Machine-learning estimates, not calculations

The W_Ga substitutional defect immediately neighbouring substitutional Ca on the In site in InGaZnO4 (space group P2/m) (an ordered alloy) was studied in ML-HSE06, where its fixed-charge binding energy for Ca_In(-1) + W_Ga(+2) → Ca_In–W_Ga(+1) equals 0.67 eV.
P on C's site next to vanadium (V, which isn't a vacancy) on C's site in C (space group Fd-3m) was studied in ML-estimated HSE06, where its pair binding energy (Fermi energy at the valence band edge, > 0 is attractive) equals -2 eV.
Within ML-HSE06, Co at an interstitial site next to an interstitial Si atom in diamond cubic Si (space group Fd-3m) is found to have a binding energy evaluated at the conduction band's bottom of 1.71 eV.
The Ca_Al-Li_i complex in rhombohedral LaAlO3 was studied in estimated HSE06, where its binding energy (positive if they attract) (Ca_Al(-1) + Li_i(+1) → Ca_Al–Li_i(0)) equals 0.28 eV.
Within estimated HSE06, the nearest-neighbour configuration of interstitial Fe and Y occupying one Zn site in wurtzite ZnO is found to have a binding energy (positive if they attract) (between neutral defects) of 0.08 eV.
Within ML-HSE06, B on the Si sublattice with Cd occupying one Si site as its nearest neighbour in low quartz (SiO2) is found to have a Fermi-level-dependent binding energy at the conduction band's bottom of -1.57 eV.
A nearest-neighbor pair of Zn replacing an Y atom and Ge replacing an Y atom in cubic Y2O3 (space group Ia-3) was studied in ML-predicted HSE06, where its binding energy of the complex formed via Ge_Y(-2) + Zn_Y(-1) → Ge_Y–Zn_Y(-3) equals -0.02 eV.
A vacancy of Ga next to interstitial Cl in hexagonal GaN was studied in ML-predicted HSE06, where its energy lowering upon pairing, v_Ga(-1) + Cl_i(+1) → v_Ga–Cl_i(0) equals 3.55 eV.
The nearest-neighbour configuration of Ba at a site normally held by Hf and Si substituting for O in baddeleyite-type HfO2 was studied in surrogate HSE06, where its binding energy (positive if they attract) (Ba_Hf(-2) + Si_O(-1) → Ba_Hf–Si_O(-3)) equals 0.29 eV.
The nearest-neighbour configuration of F on the N sublattice and Al substituting for B in bulk hexagonal BN was studied in estimated HSE06, where its charge-neutral pair binding energy equals 2.58 eV.
Al substituting for In directly beside W on the In sublattice in zinc-blende InP was studied in ML-estimated HSE06, where its stabilization energy of the pair in Al_In(0) + W_In(+3) → Al_In–W_In(+3) equals -0.09 eV.
Te on C's site next to a vacancy of Si in 3C-SiC was studied in ML-predicted HSE06, where its binding energy with pair and constituents neutral equals 5.82 eV.
In on Zr's site next to Sn on Si's site in zircon, ZrSiO4 was studied in surrogate HSE06, where its binding energy (positive if they attract) (In_Zr(-1) + Sn_Si(0) → In_Zr–Sn_Si(-1)) equals 0.08 eV.
Within surrogate HSE06, Ca replacing an Al atom paired with Fe at an Al site in α-Al2O3 is found to have a complex binding energy, Ca_Al(+1) + Fe_Al(+1) → Ca_Al–Fe_Al(+2) of 0.47 eV.
Cd occupying one Si site with a single B atom replacing Si as its nearest neighbour in β-Si3N4 was studied in ML-estimated HSE06, where its pair binding energy at total charge -1 equals 0.87 eV.
Silver in place of one molybdenum atom next to scandium at a molybdenum site in 2H-MoS2 (space group P63/mmc) was studied in ML-HSE06, where its energy lowering upon pairing, Ag_Mo(-1) + Sc_Mo(-2) → Ag_Mo–Sc_Mo(-3) equals -0.12 eV.
Within estimated HSE06, the S_O-Y_Mg pair in rock-salt MgO is found to have a neutral complex dissociation energy of 0.17 eV.
Within ML-HSE06, a complex of one F atom in an interstitial position and one Be atom in place of a host Si atom at nearest-neighbour separation in SiGe, ordered as zinc blende (the real alloy is random) is found to have a binding energy (positive if they attract) (Be_Si(-2) + F_i(+1) → Be_Si–F_i(-1)) of 1.13 eV.
Within ML-estimated HSE06, a nearest-neighbor pair of Sc at a Ga site and substitutional F on the Sb sublattice in zinc-blende GaSb (space group F-43m) is found to have a Fermi-level-dependent binding energy at the conduction band's bottom of 0.91 eV.
Within estimated HSE06, Ta on Hf's site next to interstitial Fe in Hf0.5Zr0.5O2 in hafnia's polar orthorhombic form, with Hf and Zr in alternate (001) planes is found to have a binding energy for E_F pinned at mid-gap of -0.02 eV.
The O_i defect in the first coordination shell of substitutional Ca on the Ge site in quartz-type GeO2 was studied in estimated HSE06, where its reaction energy gain for Ca_Ge(0) + O_i(+1) → Ca_Ge–O_i(+1) equals 2.3 eV.
Within surrogate HSE06, Y at a site normally held by Si as a nearest neighbour of the La_Hf substitutional defect in HfSiO4 (space group I41/amd) is found to have a pair binding energy (La_Hf(-1) + Y_Si(+1) → La_Hf–Y_Si(0)) of 0.54 eV.
A nearest-neighbor pair of substitutional Mn on the Ga sublattice and F replacing an O atom in β-Ga2O3 was studied in estimated HSE06, where its binding energy (positive if they attract) (between neutral defects) equals 2.09 eV.
Within estimated HSE06, the 1NN complex of Zn substituting for In with an empty In lattice site in c-In2O3 is found to have a binding energy for all-neutral constituents of 1.29 eV.